Estimated by a model fitted to DFT

A complex of tellurium on the silicon site and substitutional tungsten on the silicon sublattice in c-Si was studied in ML-estimated HSE06 (remark: shallow levels aren't counted), where its transition level above valence band (+2/+1) equals 0.75 eV. Within surrogate HSE06, Li at an interstitial site directly beside Ge substituting for Ga in wurtzite GaN (space group P63mc) is found to have a charge-neutral pair binding energy of -0.47 eV. Within ML-estimated HSE06, the nearest-neighbour configuration of the As_In substitutional defect and P on the O sublattice in InGaZnO4 (space group P2/m) (an ordered alloy) is found to have a neutral complex dissociation energy of 1.69 eV. A single Nb atom replacing Hf immediately neighbouring B substituting for Hf in HfO2 (space group Pca21) was studied in ML-HSE06 (remark: shallow levels aren't counted), where its ε(-5/-6) referenced to the valence band edge equals 6.06 eV. The nearest-neighbour pair of an extra O atom between lattice sites and a single Cu interstitial in monoclinic ZrO2 was studied in ML-HSE06 (remark: shallow levels aren't counted), where its thermodynamic charge transition level (+3/+2) from the valence band equals 0.68 eV. Within ML-estimated HSE06, interstitial Ru diffusion in GaSb (space group F-43m) (zinc-blende, charge +1) is found to have an energy barrier for diffusion (excluding formation) of 0.74 eV. Within surrogate HSE06, Zr on the Al sublattice and substitutional Mn on the Al site on neighbouring sites in zinc-blende AlAs (space group F-43m) is found to have a binding energy (positive if they attract) (Fermi level at the conduction band's bottom) of 0.27 eV. Within ML-estimated HSE06, a complex of As in place of one O atom and Ti substituting for Zr in HfZrO4 (space group Pc) (an ordered alloy) (remark: shallow levels aren't counted) is found to have a charge transition level (+1/-1) below the conduction band minimum of 2.94 eV.